Estimates for ideal, clean interfaces

## P213 RhSi(100) on Fm-3m ZrC(100)
estimated r²SCAN+rVV10 results
work of separation: 3.01 J/m²

## F-43m InAs(110)/I-42d AgInSe2(101)
estimated r²SCAN+rVV10 results
work of separation: 0.67 J/m²

## Fm-3m Ni(100) on R-3m Bi(0001)
estimated r²SCAN+rVV10 results
work of separation: 1.72 J/m²

## P42/mnm RuO2(100)/I-42d CuInS2(110)
estimated r²SCAN+rVV10 results
remark: this method failed a lab check: work of separation
work of separation: 0.87 J/m²

## P6/mmm BaAg5(0001)/P6322 BaAl2O4(10-10)
estimated r²SCAN+rVV10 results
remark: this method failed a lab check: work of separation
work of separation: 1.64 J/m²

## P21/m HfSe3(10-1) on F-43m InAs(110)
estimated r²SCAN+rVV10 results
work of separation: 0.49 J/m²

## I41md NbP(001) on I-4 Ti3Ge(110)
estimated r²SCAN+rVV10 results
work of separation: 3.81 J/m²

## Fm-3m LaBi(100) on Pm-3m ZrRu(100)
estimated r²SCAN+rVV10 results
work of separation: 3.14 J/m²

## I4/mcm CuAl2(101) on Pnma BaCu2S2(001)
estimated r²SCAN+rVV10 results
remark: this method failed a lab check: work of separation
work of separation: 2.16 J/m²

## P-6m2 WN(0001)/P21/m ZrS3(001)
estimated r²SCAN+rVV10 results
remark: this method failed a lab check: work of separation
work of separation: 2.63 J/m²

## Fm-3m Co2MnGa(110) on Fd-3m ZnGa2O4(110)
estimated r²SCAN+rVV10 results
remark: this method failed a lab check: work of separation
work of separation: 1.96 J/m²

## P41212 Ti5Si4(101)/Pm-3m TiTc(100)
estimated r²SCAN+rVV10 results
work of separation: 5.51 J/m²

## Pmn21 WTe2(001) on Fd-3m LaNi2(100)
estimated r²SCAN+rVV10 results
work of separation: 1.31 J/m²

## Fm-3m LaN(100)/P-43m Cu3NbS4(110)
estimated r²SCAN+rVV10 results
work of separation: 1.03 J/m²

## P63/mmc ScTe(10-13)/P-3m1 ZrTe2(0001)
estimated r²SCAN+rVV10 results
work of separation: 1.09 J/m²

## I-42m V3S(110) on Fm-3m Tl2PtCl6(100)
estimated r²SCAN+rVV10 results
remark: this method failed a lab check: work of separation
work of separation: 0.95 J/m²